Estimates for ideal, clean interfaces

Calculations on a film of PtO2 (010) on AlSb (110) with ML-estimated r2SCAN+rVV10 yield a work of separation of 3.71 J/m². Calculations on a film of YSe (100) on NbO (100) with ML-estimated r2SCAN+rVV10 yield a work of separation of 2.06 J/m². With ML-estimated r2SCAN+rVV10, we obtain for a film of Zr3AlN (010) on CaCN2 (11-20) (remark: this method failed a lab check: work of separation) a work of separation of 1.31 J/m². With ML-estimated r2SCAN+rVV10, we obtain for a film of PbTe (100) on OsSb2 (101) a work of separation of 1.19 J/m². With ML-estimated r2SCAN+rVV10, we obtain for Im-3m Ta(100) on Pm-3m Cu3Au(110) a work of separation of 3.98 J/m². With ML-estimated r2SCAN+rVV10, we obtain for Fm-3m Ca(111) on Pnma SrCaSi(001) (remark: this method failed a lab check: work of separation) a work of separation of 0.9 J/m². With ML-estimated r2SCAN+rVV10, we obtain for Be (0001) deposited on 4H-type SiC (10−10) (remark: this method failed its lab check) a work of separation of 2.69 J/m². Calculations on Cmcm AgCuS(100) on R-3m KDyS2(0001) with ML-estimated r2SCAN+rVV10 yield a work of separation of 0.52 J/m².